| Crystal | Space group | Method | Elastic constant (C44) [GPa] |
|---|---|---|---|
| Hf3TeC2Se2 | P3m1, trigonal | ML-DFT-r2SCAN | 34.1 |
| C5H6O6Cr | P21/c | ML-r2SCAN+rVV10 | 10.2 |
| Al4Pt4Ca3 | I-43m, cubic | ML-DFT-r2SCAN | 25.2 |
| BaCaGe4Pd2Rh2 | P4/nmm, tetragonal | ML-DFT-r2SCAN | 35.2 |
| Cu4BiBa2O8 | Cmmm, orthorhombic | ML-DFT-r2SCAN | 28.7 |
| Pd6CsInO8 | Pm-3, cubic | ML-DFT-r2SCAN | 47.9 |
| Sr2CaYCu2RhAu | P4mm | ML-DFT-r2SCAN | 20.5 |
| Mo2NbTh6 | C2/m, monoclinic | ML-DFT-r2SCAN | 31.0 |
| Zr6In2Cu9Si4Pd3 | P-4m2 | ML-DFT-r2SCAN | 84.4 |
| Cu5In9ScMg | P2221, orthorhombic | ML-DFT-r2SCAN | 30.7 |
| RhNi2Ga3In | R-3m, rhombohedral | ML-DFT-r2SCAN | 46.4 |
| Mn3Pt4 | I4/mmm | ML-DFT-r2SCAN | 112.8 |
| Al11AgCa | C2/m, monoclinic | ML-DFT-r2SCAN | 35.4 |
| InPd4Mn2Sb | R-3m, rhombohedral | ML-DFT-r2SCAN | 27.9 |
| ThC | Fm-3m, cubic | ML-DFT-r2SCAN | 76.9 |
| Ni3B | Cmcm, orthorhombic | ML-DFT-r2SCAN | 93.6 |